# Learned estimates of DFT results (not first-principles results)

Zn(0001)/NaCl(110) stack by ML-r2SCAN+rVV10 with HSE06 band edges -> electron barrier 2.83 eV
MgCo2O4 (space group #62), Mg_{Co} defect by ML-hybrid DFT (HSE06) (remark: further charges may be stable) -> transition level above valence band (0/-1) 0.45 eV